Surrogate-model predictions for possibly hypothetical materials (not first-principles results):

A neutral gold vacancy (VAu) in SrAu2 in Fd-3m (Au-rich growth conditions) was studied in ML-r2SCAN meta-GGA, where its defect formation enthalpy ΔH_f equals 1.10 eV. Within ML-PBEsol + SOC, LaSbS in Cmcm is found to have a room-temperature resistivity of 27.0 μΩ cm. Li4C4Ag in R-3m was studied in ML-r2SCAN meta-GGA, where its room-temperature resistivity equals 16.2 μΩ cm. Within an ML model of a dielectric-dependent hybrid + SOC, the silver antimonate–barium titanate heterointerface grown on K0.5Na0.5Ta0.25Nb0.75O3(001) (remark: this method failed a lab check) is found to have a valence band offset (first layer relative to the second layer) of 0.30 eV. Within ML-HSE06 hybrid DFT, the (110) surface of K2Na3Br5F20 in I-4 (from the bulk band edges) is found to have an E_vac − E_VBM of 8.57 eV. B6AuC4(0001) surface in P-3 was studied in ML-r2SCAN meta-GGA, where its WF equals 4.40 eV. Within ML-r2SCAN+rVV10 with HSE06 band edges, an arsenic vacancy (VAs) in Si2AsP in R3m (defect formation energy minimized over growth conditions) (remark: further charges may be stable) is found to have a ΔH_f (E_F = E_VBM + E_g/2) of 2.55 eV. Within ML-r2SCAN meta-GGA, CoV on amorphous ZrO2 with 7 O/nm² between them (remark: a learned potential made the glass) is found to have an unrelaxed work of separation of 3.02 J/m^2. La3AsPO(111) surface in P21/m was studied in ML-r2SCAN meta-GGA, where its surface energy γ equals 0.68 J/m^2. Within ML-r2SCAN meta-GGA, La and Au on each other's sites in La4Au2O9 in P-421c (charge: 0) is found to have an antisite pair formation energy (nearby sites) of 2.82 eV. Within ML-r2SCAN meta-GGA, MgIrGa(001) surface in I4mm is found to have a surface energy γ of 0.87 J/m^2. amorphous Si75Mg17Ba8 oxynitride with 40% N was studied in ML-r2SCAN meta-GGA (remark: a learned potential made the glass), where its static dielectric constant equals 7.9.